GaBiLi4O6 (C2, No. 5) by ML-r2SCAN meta-GGA (remark: without LO-TO splitting) -> maximum zone-center phonon frequency (no LO-TO splitting) 610 1/cm
RuHgCl6 (C2/m, No. 12) by ML-r²SCAN+rVV10 (remark: without LO-TO splitting) -> maximum zone-center phonon frequency (no LO-TO splitting) 353 1/cm
SnGe2B6S12 (Cm, No. 8) by ML-r²SCAN+rVV10 (remark: without LO-TO splitting) -> maximum zone-center phonon frequency (no LO-TO splitting) 924 1/cm
ordered Ge0.2Si0.8 (I4_1/a, No. 88) by ML-HSEsol (remark: without LO-TO splitting) -> maximum zone-center phonon frequency (no LO-TO splitting) 516 1/cm
CoBiSbO6 (Pnma, No. 62) by ML-r²SCAN+U (remark: without LO-TO splitting) -> maximum zone-center phonon frequency (no LO-TO splitting) 693 1/cm
UCa2Na3Se6 (C2/c, No. 15) by ML-r²SCAN+rVV10 (remark: without LO-TO splitting) -> maximum zone-center phonon frequency (no LO-TO splitting) 237 1/cm
Cu2Ho3Li5O9 (P-1, No. 2) by ML-r²SCAN0 (remark: without LO-TO splitting) -> maximum zone-center phonon frequency (no LO-TO splitting) 707 1/cm
Fe9Ir3Sr (P2_1/m, No. 11) by ML-r2SCAN meta-GGA (remark: without LO-TO splitting) -> maximum zone-center phonon frequency (no LO-TO splitting) 314 1/cm
Na3BAs2 (C2/c, No. 15) by ML-r²SCAN+rVV10 (remark: without LO-TO splitting) -> maximum zone-center phonon frequency (no LO-TO splitting) 959 1/cm
NaMgTiTaO6 (C2/m) by ML-r2SCAN meta-GGA (remark: without LO-TO splitting) -> maximum zone-center phonon frequency (no LO-TO splitting) 873 1/cm
USrBa2O6 (Fm-3m, No. 225) by ML-r2SCAN meta-GGA (remark: without LO-TO splitting) -> maximum zone-center phonon frequency (no LO-TO splitting) 749 1/cm
La2SrO4 (Pbcn, No. 60) by ML-HSE06 hybrid DFT (remark: without LO-TO splitting) -> maximum zone-center phonon frequency (no LO-TO splitting) 560 1/cm